Rough figures, taken from calculations and perturbed at random.

Our approximate r2SCAN estimate of the transition level ε(2+/0) measured from the VBM for the (O_As–H_i) defect complex in AlAs is 0.22 eV.
Density functional theory with approximate HSE06 puts the transition level ε(1+/1-) measured from the VBM for Mg on Zr's site next to interstitial H in monoclinic ZrO2 (P21/c) (remark: the host may rearrange around Mg_Zr–H_i(+1)) at 0.57 eV.
[approximate PBE0] The transition level ε(1-/3-) measured from the VBM for the (Al_Zr–Sr_Zr) defect complex in monoclinic ZrO2 (remark: the host may rearrange around Al_Zr–Sr_Zr(-1)) is 2.4 eV.
The short answer is that the approximate PBE0 transition level ε(1+/0) measured from the VBM for La on Zr's site next to P on Si's site in ZrSiO4 (I41/amd) is about 0.72 eV.
Result for the (S_O–S_O) defect complex in alpha-quartz SiO2, approximate r2SCAN level, transition level ε(1+/0) measured from the VBM: 1.23 eV.
For Zr on La's site next to a vacancy of La in hexagonal La2O3 (P-3m1), the approximate HSE06 transition level ε(2-/3-) measured from the VBM is about 5.16 eV.
Property: transition level ε(0/1-) measured from the VBM; system: the (Zn_Si–Cu_i) defect complex in Si; approximate HSE06 value: 0.33 eV.
[approximate r2SCAN] The transition level ε(1-/2-) measured from the VBM for the (C_O–Vac_O) defect complex in monoclinic ZrO2 (P21/c) is about 3.83 eV.
Our approximate HSE06 estimate of the transition level ε(2+/1+) measured from the VBM for Vac_O in A-type La2O3 is 3.18 eV.
The transition level ε(2-/3-) measured from the VBM that approximate HSE06 assigns to the (Na_Mg–Vac_Mg) defect complex in MgO is about 1.80 eV.
This section concerns the (Al_Hf–C_O) defect complex in ordered Hf0.5Zr0.5O2 (Pc, an ordered alloy), whose transition level ε(0/3-) measured from the VBM in approximate r2SCAN is 2.7 eV.
At the approximate HSE06 level, the transition level ε(1-/2-) measured from the VBM for the (Ca_Al–Zn_Al) defect complex in alpha-Al2O3 is about 1.58 eV.
Using approximate r2SCAN, we find that the transition level ε(1+/0) measured from the VBM for the (C_Si–N_O) defect complex in alpha-quartz SiO2 (P3221) (remark: the host may rearrange around C_Si–N_O(+1)) is about 1.14 eV.
